Estimated by a model fitted to DFT

At the ML-r2SCAN+rVV10 level, Pnma MoO3(100) on R-3m RbHoS2(11-20) shows an ideal work of separation (W_sep) of 0.5 J/m².
According to ML-r2SCAN+rVV10, Pm-3m MgAu(110) on P-62m Pd2Si(10-10) has an ideal work of separation (W_sep) of 2.4 J/m².
At the ML-r2SCAN+rVV10 level, Fe3Si (100) with a TaC (100) overlayer shows an ideal work of separation (W_sep) of 3.6 J/m².
At the ML-r2SCAN+rVV10 level, ScSe (100) with a Mg (0001) overlayer shows an ideal work of separation (W_sep) of 0.8 J/m².
At the ML-r2SCAN+rVV10 level, Pm-3m CsAu(110) on Cmcm BaZnOS(110) shows an ideal work of separation (W_sep) of 0.8 J/m².
According to ML-r2SCAN+rVV10, P42/nmc HfO2(101) on R-3m Sb2Te3(0001) has an ideal work of separation (W_sep) of 0.4 J/m².
According to ML-r2SCAN+rVV10, MgGeO3 (110) with a Dy2O2Te (103) overlayer has an ideal work of separation (W_sep) of 1.1 J/m².
At the ML-r2SCAN+rVV10 level, NiSi3P4 (100) with a Rb2TeCl6 (100) overlayer shows an ideal work of separation (W_sep) of 0.4 J/m².
According to ML-r2SCAN+rVV10, Ho2O2Se (0001) with a CaBr2 (110) overlayer has an ideal work of separation (W_sep) of 0.3 J/m².
According to ML-r2SCAN+rVV10, SrCl2 (110) with a Zr5Te6 (11-20) overlayer (remark: this method failed a lab check: work of separation) has an ideal work of separation (W_sep) of 0.6 J/m².
At the ML-r2SCAN+rVV10 level, InGaN2 (100) [wurtzite (11-20)] with a SiGe (110) overlayer shows an ideal work of separation (W_sep) of 2.1 J/m².
At the ML-r2SCAN+rVV10 level, BaGeF6 (01-12) with an YZn (100) overlayer (remark: this method failed a lab check: work of separation) shows an ideal work of separation (W_sep) of 1.3 J/m².
At the ML-r2SCAN+rVV10 level, P4mm PbTiO3(100) on F-43m TiCoSb(110) shows an ideal work of separation (W_sep) of 1.7 J/m².
At the ML-r2SCAN+rVV10 level, I4/mmm Cs2HgO2(101) on Fm-3m CeO2(111) shows an ideal work of separation (W_sep) of 0.3 J/m².
At the ML-r2SCAN+rVV10 level, Fd-3m ZrW2(110) on Pnma HfSi(110) shows an ideal work of separation (W_sep) of 4.7 J/m².
At the ML-r2SCAN+rVV10 level, CoGa (110) with a Ti3Al (20-21) overlayer shows an ideal work of separation (W_sep) of 4.1 J/m².
According to ML-r2SCAN+rVV10, WSe2 (0001) with a fcc Co (111) overlayer (remark: this method failed a lab check: work of separation) has an ideal work of separation (W_sep) of 0.9 J/m².
At the ML-r2SCAN+rVV10 level, CaCl2 (010) with a TbHg (110) overlayer (remark: this method failed a lab check: work of separation) shows an ideal work of separation (W_sep) of 0.5 J/m².
At the ML-r2SCAN+rVV10 level, HoRh (111) with a TaB (001) overlayer shows an ideal work of separation (W_sep) of 4.1 J/m².
According to ML-r2SCAN+rVV10, Na3OCl (100) with a NdCd (100) overlayer (remark: this method failed a lab check: work of separation) has an ideal work of separation (W_sep) of 1.8 J/m².
According to ML-r2SCAN+rVV10, AgAlSe2 (101) with a trigonal La2O3 (0001) overlayer has an ideal work of separation (W_sep) of 1.2 J/m².
At the ML-r2SCAN+rVV10 level, P21/c Pt5Se4(001) on Pm-3n Nb3Te(110) shows an ideal work of separation (W_sep) of 3 J/m².
According to ML-r2SCAN+rVV10, Sr3V2O8 (01-12) with a ScGe2 (001) overlayer (remark: this method failed a lab check: work of separation) has an ideal work of separation (W_sep) of 1.1 J/m².
According to ML-r2SCAN+rVV10, P63/mmc Ti2AlN(0001) on Fm-3m Mg2Si(110) (remark: this method failed a lab check: work of separation) has an ideal work of separation (W_sep) of 2.9 J/m².
According to ML-r2SCAN+rVV10, MgSb2O6 (100) with an In (110) overlayer (remark: this method failed a lab check: work of separation) has an ideal work of separation (W_sep) of 1.3 J/m².
According to ML-r2SCAN+rVV10, MgCl2 (0001) with a Bi2Ru2O7 (111) overlayer (remark: this method failed a lab check: work of separation) has an ideal work of separation (W_sep) of 0.4 J/m².
According to ML-r2SCAN+rVV10, Tl(0001) on Al2O3(01−12) (corundum structure) (remark: this method failed a lab check: a work of adhesion's change between two substrates) has a separation work of 0.5 J/m².
At the ML-r2SCAN+rVV10 level, LiCl (100) with a Nb5Te4 (100) overlayer (remark: this method failed a lab check: work of separation) shows an ideal work of separation (W_sep) of 0.1 J/m².
At the ML-r2SCAN+rVV10 level, Pbcn Mo2C(111) on P-421m BaS3(001) (remark: this method failed a lab check: work of separation) shows an ideal work of separation (W_sep) of 2.6 J/m².
According to ML-r2SCAN+rVV10, Fm-3m Rb2Se(110) on F-43m ZnS(110) has an ideal work of separation (W_sep) of 0.6 J/m².
At the ML-r2SCAN+rVV10 level, P63/mcm Hf5Si3(10-10) on Fm-3m Pd(100) shows an ideal work of separation (W_sep) of 5.2 J/m².
At the ML-r2SCAN+rVV10 level, Rb2TeCl6 (110) with an AlAs (110) overlayer shows an ideal work of separation (W_sep) of 0.8 J/m².